According to ML-r2SCAN, Sc2Ti60Al15Ga3 intermetallic (space group Cc, #9) has an electrical resistivity at 300 K of 203 μΩ cm.
According to ML-r2SCAN, B7 Si1 Ti4 (space group P-3m1, #164) has an electrical resistivity at 300 K of 12.9 μΩ cm.
According to ML-r2SCAN, the yttrium ruthenium silicide YRu2Si2 (space group I4/mmm, #139) has an electrical resistivity at 300 K of 14.5 μΩ cm.
At the ML-r2SCAN level, KZr3N4 (space group R-3m) shows an electrical resistivity at 300 K of 64 μΩ cm.
According to ML-r2SCAN, the niobium aluminum boride Nb4AlB3 (space group P63/mmc, #194) has an electrical resistivity at 300 K of 27.1 μΩ cm.
According to ML-r2SCAN, BaPt2Sn2 (space group P4/mmm) has an electrical resistivity at 300 K of 30.3 μΩ cm.
At the ML-PBEsol level, In5 S4 Sc5 Si4 (space group Cmce, #64) shows an electrical resistivity at 300 K of 44.5 μΩ cm.
At the ML-r2SCAN level, LuTh2Nb11Pd4 (space group P-1) shows an electrical resistivity at 300 K of 91 μΩ cm.
At the ML-PBEsol level, TiCo4Cu intermetallic (space group F-43m, #216) shows an electrical resistivity at 300 K of 29.2 μΩ cm.
At the ML-PBEsol level, C1 Mo3 N2 Ta1 (space group Pmm2, #25) shows an electrical resistivity at 300 K of 17.9 μΩ cm.
According to ML-r2SCAN, P1 Sc2 Se1 (space group P63/mmc, #194) has an electrical resistivity at 300 K of 22.6 μΩ cm.
At the ML-r2SCAN level, LiCuSn intermetallic (space group P-6m2, #187) shows an electrical resistivity at 300 K of 12.9 μΩ cm.